Formula	Space group	System	Functional	ΔM_tot per vacancy [Bohr magnetons]
YMoO4	No. 2	point defect V(O)⁰	ML-DFT (r2SCAN)	1.369